monoclinic Na3TiAsSi3O12 (space group Cc)
functional: ML-r2SCAN
r2SCAN high-frequency relative permittivity: 3.04

La2NiAg (space group P2/c), (010) surface
functional: ML-r2SCAN
surface energy per unit area: 0.77 J/m^2

orthorhombic Sc3InFe3Pt9(111) (space group Pmmm)
functional: ML-r2SCAN
WF: 4.31 eV

non-crystalline AsTe (atomic ratio As:Te = 28:72)
functional: ML-HSE06
remark: a learned potential made the glass
predicted E_g (without band tails): 1.24 eV